{"compound": "BaLaNbO6Sr", "space_group": "#15", "method": "ML-r2SCAN", "electron effective mass for density of states calculations [m_0]": 1.49}
{"compound": "KLaCr2O8", "space_group": "I-4m2", "method": "ML-r2SCAN shifted to the HSE06 gap", "long-wavelength limit of the optical refractive index n∞": 1.99}
{"compound": "AsHK2O4", "space_group": "#151", "method": "ML-r2SCAN", "mh (∥ ab) [m_0]": 23.0}
{"compound": "F8O2Sb2Zn", "space_group": "#2", "method": "ML-r2SCAN+rVV10 and r2SCAN", "effective LO phonon energy ħω_LO [meV]": 45.5}
{"compound": "Co7Fe21N8Sn4", "space_group": "#123", "method": "ML-r2SCAN", "spin polarization of the density of states at the Fermi level [%]": -50}
{"compound": "CrF4", "space_group": "C2/c", "method": "ML-r2SCAN+U shifted to the HSE06 gap", "energy at which direct absorption first reaches 10 per micrometre [eV]": 4.64}
{"compound": "C13H13PS4", "space_group": "#164", "method": "ML-r2SCAN", "electronic band gap at the r2SCAN level without SOC [eV]": 2.37}
{"compound": "Ge2PtV", "space_group": "#11", "method": "ML-r2SCAN", "elastic stiffness constant C13 [GPa]": 88}
{"compound": "Ca6Zn5As", "space_group": "Cmmm", "method": "ML-r2SCAN", "g(EF) [per eV per atom]": 0.502}
{"compound": "BiCs3O6Sb2", "space_group": "#2", "method": "ML-r2SCAN", "E_coh (SOC) [eV per atom]": 3.65}
{"compound": "As2Ca3O8", "space_group": "#88", "method": "ML-r2SCAN", "volume [Å3/atom]": 12.5}
{"compound": "B3H15Na3Sc", "space_group": "#10", "method": "ML-r2SCAN", "universal elastic anisotropy index": 0.44}